Q: What does ML-DFT-HSE06 give for rhombohedral Zn₂Ge₄N₂Cl₃F₅ [No. 148]?
A: The predicted E_gap is 4.25 eV.

Task: estimate the ML-DFT-HSE06 result for tetragonal Co₂CrScSe₂ [No. 107].
Answer: predicted E_gap 0.00 eV

Task: estimate the ML-GW (G0W0 from r2SCAN) result for cubic BiCuHf [No. 216].
Answer: predicted E_gap 0.27 eV

Q: What does ML-DFT-HSE06 give for Be12GaSb7P16 [P1]?
A: The predicted E_gap is 0.80 eV.

Q: What does ML-DFT-HSE06 give for K2(OH)Cl [P21/m]?
A: The predicted E_gap is 5.65 eV.

Q: What does ML-DFT-HSE06 give for trigonal Lu₂Se₃S [No. 156]?
A: The predicted E_gap is 1.37 eV.

Q: What does ML-DFT-HSE06 give for trigonal CuKPS₄ [No. 162]?
A: The predicted E_gap is 1.29 eV.

Task: estimate the ML-DFT-HSE06 result for cubic HgCs₂Te [No. 225].
Answer: predicted E_gap 2.43 eV

Task: estimate the ML-DFT-HSE06 result for monoclinic SnPdPt [No. 11].
Answer: predicted E_gap 0.00 eV

Q: What does ML-DFT-HSE06 give for triclinic Li₄HP₅O₁₅ [No. 2]?
A: The predicted E_gap is 7.84 eV.

Task: estimate the ML-DFT-HSE06 result for monoclinic Nd₈Na₇NS₁₄ [No. 8] (remark: 4f levels left out).
Answer: predicted E_gap 2.40 eV

Task: estimate the ML-DFT-HSE06 result for Zr3CP3 [R-3m].
Answer: predicted E_gap 0.00 eV

Q: What does ML-DFT-HSE06 give for CdGa3SiP5 [C2221]?
A: The predicted E_gap is 2.16 eV.

Task: estimate the ML-DFT-HSE06 result for tetragonal LuCu₂Br₄ [No. 111].
Answer: predicted E_gap 0.50 eV

Task: estimate the ML-DFT-HSE06 result for Ge8CN7O4 [P-1].
Answer: predicted E_gap 2.92 eV

Q: What does ML-DFT-HSE06 give for tetragonal SnGa₂Tc [No. 113]?
A: The predicted E_gap is 0.73 eV.

Q: What does ML-DFT-HSE06 give for rhombohedral Hg₃B₂O₆ [No. 167]?
A: The predicted E_gap is 3.95 eV.

Q: What does ML-DFT-HSE06 give for monoclinic Ge₃B₂Ru₂O₁₃ [No. 5]?
A: The predicted E_gap is 2.04 eV.

Q: What does ML-DFT-HSE06 give for orthorhombic Rh₂CoRb₂O₄ [No. 57]?
A: The predicted E_gap is 1.67 eV.

Q: What does ML-HSE06+D3 give for tetragonal HgMnTe₂ [No. 122]?
A: The predicted E_gap is 1.54 eV.

Task: estimate the ML-DFT-HSE06 result for Ba2ZnAl2O6 [C2/m].
Answer: predicted E_gap 5.02 eV

Q: What does ML-evGW0 give for trigonal Sm₄SbAs₅PtPb₂ [No. 164] (remark: 4f levels left out)?
A: The predicted E_gap is 0.32 eV.

Task: estimate the ML-DFT-HSE06 result for TaGa2RuO8 [P-1].
Answer: predicted E_gap 1.93 eV

Q: What does ML-DFT-HSE06 give for rhombohedral Cu₉Ca₉KSe₉ [No. 160]?
A: The predicted E_gap is 0.33 eV.

Task: estimate the ML-DFT-HSE06 result for tetragonal SnNi₅Se₂ [No. 139].
Answer: predicted E_gap 0.00 eV

Task: estimate the ML-DFT-HSE06 result for orthorhombic LuO₂H₂F [No. 62].
Answer: predicted E_gap 6.92 eV

Task: estimate the ML-GW (G0W0 from r2SCAN) result for monoclinic AgSrSiTe₃ [No. 7].
Answer: predicted E_gap 2.55 eV

Task: estimate the ML-DFT-HSE06 result for Mg5Ge2Br14 [P21].
Answer: predicted E_gap 4.02 eV

Q: What does ML-DFT-HSE06 give for monoclinic MoAl₂InS₆ [No. 15]?
A: The predicted E_gap is 1.72 eV.

Task: estimate the ML-DFT-HSE06 result for monoclinic Ni₃Fe₃Ta₄O₁₆ [No. 14].
Answer: predicted E_gap 2.77 eV

Task: estimate the ML-DFT-HSE06 result for orthorhombic ULa₂Se₅ [No. 62].
Answer: predicted E_gap 1.45 eV

Q: What does ML-HSEsol give for orthorhombic In₂Mg₅Ba₄Sb₈ [No. 70]?
A: The predicted E_gap is 0.77 eV.